Estimates for ideal, clean interfaces

According to ML-predicted r2SCAN+rVV10, a cubic Mo3Ga(100)/tetragonal TaAs(001) junction has a work of separation of 5.58 J/m². According to ML-predicted r2SCAN+rVV10, a fcc Pt(111)/tetragonal HgCdTe2(100) [zincblende (110)] junction (remark: this method failed a lab check: work of separation) has a work of separation of 1.65 J/m². According to ML-predicted r2SCAN+rVV10, a cubic NbC(100)/tetragonal Ba4As2O(001) junction (remark: this method failed a lab check: work of separation) has a work of separation of 0.77 J/m². According to ML-predicted r2SCAN+rVV10, a cubic BaS(100)/cubic K2PtCl6(100) junction has a work of separation of 0.34 J/m². At the ML-predicted r2SCAN+rVV10 level, a tetragonal TiSb2(112)/hexagonal LaCu2(0001) junction shows a work of separation of 2.02 J/m². At the ML-predicted r2SCAN+rVV10 level, Pm-3m NbO(100) on P4/mmm FeNi(101) shows a work of separation of 3.93 J/m². According to ML-predicted r2SCAN+rVV10, I4/mmm Ba2ZrO4(001) on Ibam Na3AgO2(110) has a work of separation of 0.84 J/m². According to ML-predicted r2SCAN+rVV10, a tetragonal FePt(100)/L12 CuAu3(110) junction has a work of separation of 3.38 J/m². According to ML-predicted r2SCAN+rVV10, a tetragonal SrNb4O6(001)/cubic Ir3Ge7(110) junction has a work of separation of 1.43 J/m². According to ML-predicted r2SCAN+rVV10, Rh(001) on Al2O3(01−12) (corundum structure) (remark: this method failed a lab check: a work of adhesion's change between two substrates) has a work of separation of 1.8 J/m². At the ML-predicted r2SCAN+rVV10 level, Al3Sc(111)/TaN-terminated ε-Fe2N-type Ta2N(10−11) (remark: this method has passed no lab check, and failed one on pairs that react) shows a work of separation of 2.52 J/m². According to ML-predicted r2SCAN+rVV10, a rock-salt ThSe(100)/orthorhombic Pb2OClF(111) junction (remark: this method failed a lab check: work of separation) has a work of separation of 1.07 J/m². At the ML-predicted r2SCAN+rVV10 level, a hcp Os(10-10)/monoclinic MnPS3(001) junction (remark: this method failed a lab check: work of separation) shows a work of separation of 1.56 J/m². According to ML-predicted r2SCAN+rVV10, a cubic ThN(111)/hexagonal TaSi2(0001) junction has a work of separation of 3.43 J/m². According to ML-predicted r2SCAN+rVV10, a fcc Cu(110)/bcc V(110) junction has a work of separation of 3.98 J/m². According to ML-predicted r2SCAN+rVV10, an orthorhombic Pd2B(010)/hexagonal ScB2(0001) junction has a work of separation of 3.54 J/m².